A fitted model's guesses for materials that may not exist (not simulated directly)

We ran ML-HSE06, on the structure from r²SCAN on Mn3GeO8 (space group C222) and found that its HSE06 electronic dielectric constant is 5.9.

When NaPrSnS3 (space group P3m1) is calculated with ML-DFT (r2SCAN), the r2SCAN high-frequency relative permittivity is 7.2.

When Pa2HfO7 (space group R-3m, rhombohedral) is calculated with ML-DFT (r2SCAN), the electronic dielectric constant is 5.3.

When BaAl2Si7B3As7 (space group P1, triclinic) is calculated with ML-DFT (r2SCAN), the electronic dielectric constant is 12.

When La15YO24 (space group C2) is calculated with ML-hybrid DFT (HSE06), the electronic dielectric constant is 3.7.

We ran ML-HSE06+D3 on GeC (space group F-43m, cubic) and found that its electronic dielectric constant is 7.0.

When BaSnGa2Se6 (space group P1, triclinic) is calculated with ML-hybrid DFT (HSE06), the electronic dielectric constant is 6.2.

We ran ML-DFT (r2SCAN) on Sc2Te3 (space group P-1, triclinic) and found that its electronic dielectric constant is 12.

When Sr3Al3TaGe2O14 (space group P321, trigonal) is calculated with ML-hybrid DFT (HSE06), the electronic dielectric constant is 3.1.

We ran ML-hybrid DFT (HSE06) on Ba2Mo3RhO12 (space group P-1) and found that its electronic dielectric constant is 4.1.

When CaSbAsO6 (space group P312) is calculated with ML-DFT (r2SCAN), the electronic dielectric constant is 3.3.

When Ac4SnP2Se12 (space group P1, triclinic) is calculated with ML-DFT (r2SCAN), the electronic dielectric constant is 7.1.

When CaNiAs2O7 (space group P21/c) is calculated with ML-HSE06, on the structure from r²SCAN+U, the electronic dielectric constant is 3.1.

We ran ML-DFT (r2SCAN) on BeB2C2 (space group Pnnm, orthorhombic) and found that its electronic dielectric constant is 7.9.

We ran ML-DFT (r2SCAN) on LiYO2 (space group I41/amd) and found that its r2SCAN high-frequency relative permittivity is 3.5.

When Ba3CaTe2W2S11 (space group P63/m) is calculated with ML-hybrid DFT (HSE06), the electronic dielectric constant is 6.0.

When Sr6GdFe(BO3)6 (space group R-3, rhombohedral) is calculated with ML-r²SCAN+U and HSE06, the electronic dielectric constant is 3.1.

We ran ML-HSE06, on the structure from r²SCAN on Ir2Si2O7 (space group C2/m, monoclinic) and found that its HSE06 electronic dielectric constant is 4.1.

We ran ML-r²SCAN0 on ScMoO4 (space group P-1, triclinic) and found that its electronic dielectric constant is 5.0.

When Ba2Sn2SbN3 (space group Fmm2, orthorhombic) is calculated with ML-DFT (r2SCAN), the r2SCAN high-frequency relative permittivity is 9.

When MgSnGeO5 (space group C2/c, monoclinic) is calculated with ML-hybrid DFT (HSE06), the electronic dielectric constant is 3.2.

We ran ML-r²SCAN and r²SCAN+rVV10 on K6Ba3SrNp2S12 (space group Cm) and found that its electronic dielectric constant is 4.5.

We ran ML-hybrid DFT (HSE06) on MnTl7Si7F31 (space group P2_1/c, monoclinic) and found that its electronic dielectric constant is 2.4.

When FeF2 (space group Pbcn) is calculated with ML-hybrid DFT (HSE06), the electronic dielectric constant is 2.4.

When Ba4Zr3O10 (space group I4/mmm, tetragonal) is calculated with ML-DFT (r2SCAN), the electronic dielectric constant is 4.3.

When Mg2GeO4 (space group Imma) is calculated with ML-DFT (r2SCAN), the electronic dielectric constant is 3.2.

When Rb3K3SrI8 (space group R-3m, rhombohedral) is calculated with ML-hybrid DFT (HSE06), the electronic dielectric constant is 2.7.

We ran ML-DFT (r2SCAN) on Ag2BiAlSe4 (space group Pmn2_1, orthorhombic) and found that its electronic dielectric constant is 8.

We ran ML-DFT (r2SCAN) on FrRb7Ti8Se24 (space group P-1) and found that its r2SCAN high-frequency relative permittivity is 6.3.

When BaFe2S3 (space group P21/m) is calculated with ML-DFT (r2SCAN), the r2SCAN high-frequency relative permittivity is 7.5.

When RbKIn2O2 (space group Cm, monoclinic) is calculated with ML-HSE06, on the structure from r²SCAN, the HSE06 electronic dielectric constant is 4.6.

When HfAl3W2O11 (space group Cmcm, orthorhombic) is calculated with ML-r²SCANh, the electronic dielectric constant is 4.6.